Values estimated by a neural network for materials that may not exist

Compound & Space group & Theory & net magnetic moment μ [μB per atom] \\
\hline
MgI$_{2}$ & Im$\bar{3}$m, #229 & ML-r²SCAN+rVV10 & 0.000 \\
Na$_{2}$SrBe$_{3}$H$_{10}$ & Pmc2$_{1}$, #26 & ML-r2SCAN & 0.000 \\